Estimates for ideal, clean interfaces

According to ML-predicted r2SCAN+rVV10, an yttrium indium oxide (10-10)/calcium telluride (100) stack has a work of separation W_sep of 1.46 J/m2.
According to ML-predicted r2SCAN+rVV10, a RbNdO2(0001)/hexagonal cadmium selenide (10-10) stack has a work of separation W_sep of 0.32 J/m2.
According to ML-predicted r2SCAN+rVV10, R-3m GeSb2Te4(0001) on P21/c Ba2Bi2O5(10-1) has a work of separation W_sep of 0.3 J/m2.
At the ML-predicted r2SCAN+rVV10 level, P42/mnm NiF2(100) on Pm-3m SrZrO3(100) shows a work of separation W_sep of 1.12 J/m2.
At the ML-predicted r2SCAN+rVV10 level, a niobium tetratelluride (111)/barium metasilicate (001) stack (remark: this method failed a lab check: work of separation) shows a work of separation W_sep of 0.31 J/m2.
According to ML-predicted r2SCAN+rVV10, a trivanadium silicide (111)/hafnium monosilicide (001) stack has a work of separation W_sep of 3.92 J/m2.
At the ML-predicted r2SCAN+rVV10 level, a platinum(111)/Cu2CdGeTe4(110) stack (remark: this method failed a lab check: work of separation) shows a work of separation W_sep of 2 J/m2.
According to ML-predicted r2SCAN+rVV10, cerium(001) deposited on nickel monosilicide (210) (remark: this method has passed no lab check, and failed one on pairs that react) has a work of separation W_sep of 3.4 J/m2.
According to ML-predicted r2SCAN+rVV10, a Ta5B6(010)/tin(110) stack has a work of separation W_sep of 2.71 J/m2.
At the ML-predicted r2SCAN+rVV10 level, an indium monoselenide (0001) [P63/mmc]/Ag3PSe4(010) stack shows a work of separation W_sep of 0.26 J/m2.
According to ML-predicted r2SCAN+rVV10, a Hf3Te2(001)/silicon(100) stack (remark: this method failed a lab check: work of separation) has a work of separation W_sep of 1.36 J/m2.
At the ML-predicted r2SCAN+rVV10 level, aluminum(001) deposited on Ta-ended tungsten carbide-type tantalum nitride (0001) (remark: this method has passed no lab check, and failed one on pairs that react) shows a work of separation W_sep of 4.51 J/m2.